Approximate values: calculated results with some random noise added.

In the approximate HSE06 + SOC description of the junction between In<sub>0.0625</sub>Al<sub>0.9375</sub>As and In<sub>0.5625</sub>Ga<sub>0.4375</sub>As<sub>0.625</sub>P<sub>0.375</sub>, pseudomorphic on In<sub>0.0625</sub>Al<sub>0.9375</sub>As(001), the conduction band offset (In<sub>0.5625</sub>Ga<sub>0.4375</sub>As<sub>0.625</sub>P<sub>0.375</sub> relative to In<sub>0.0625</sub>Al<sub>0.9375</sub>As) is about -0.3 eV.
The approximate hybrid DFT (HSE06) prediction for the (2+/+) level relative to the valence band maximum of S on O's site in α-quartz GeO2 (P3121) (remark: the host may rearrange around S_O(+2)) is 1.42 eV.
Method: approximate hybrid DFT (HSE06); property: binding energy (positive = bound) for n-type limit, E<sub>F</sub> = E<sub>c</sub>; structure: Li on Al's site next to S on N's site in wurtzite AlN (P63mc); value: about 1.2 eV.
For reference, the approximate PBE0 (-/2-) level relative to the valence band maximum for the Zn<sub>Sn</sub>–Zn<sub>Sn</sub> center in cassiterite (SnO<sub>2</sub>) (remark: the host may rearrange around Zn_Sn–Zn_Sn(-1); the host may rearrange around Zn_Sn–Zn_Sn(-2)) is 2.09 eV.
Q: What is the approximate DFT (r2SCAN) E<sub>m</sub> (3D) for Sn migration by the interstitial mechanism in InP (F-43m, zinc-blende, charge 0)? A: 0.74 eV.
Using approximate hybrid DFT (HSE06), we find that the binding energy (positive = bound) for neutral pair from neutral constituents for the Si<sub>In</sub>–H<sub>i</sub> center in bixbyite In<sub>2</sub>O<sub>3</sub> (Ia-3, cubic) is -0.08 eV.
Note that the approximate hybrid DFT (HSE06) (0/3-) level relative to the valence band maximum for Nb on Zr's site next to a vacancy of Zr in monoclinic ZrO2 (P21/c) (remark: the host may rearrange around Nb_Zr–v_Zr(0)) is 1.48 eV.
Within the approximate hybrid DFT (HSE06) approximation, the binding energy (positive = bound) for n-type limit, E<sub>F</sub> = E<sub>c</sub> for In on Hf's site next to Ta on Hf's site in monoclinic HfO2 (P21/c) takes the value -0.2 eV.
The entry for the a-Zr<sub>0.9</sub>Al<sub>0.1</sub>O<sub>1.95</sub>–4H-SiC interface (remark: a learned potential made the glass) records the approximate r²SCAN with hybrid band edges hole tunneling barrier as 2.0 eV.
Note that the approximate DFT (r2SCAN) (0/2-) level relative to the valence band maximum for the B<sub>Mg</sub>–Ga<sub>Mg</sub> center in B1 MgO (remark: B_Mg–Ga_Mg(-2) has rearranged away from the named sites) is 4.81 eV.
Q: What is the approximate hybrid DFT (HSE06) binding energy (positive = bound) for E<sub>F</sub> = E<sub>v</sub> + E<sub>g</sub>/2 for Na on Mg's site next to Sc on Mg's site in MgO (Fm-3m)? A: 0.5 eV.
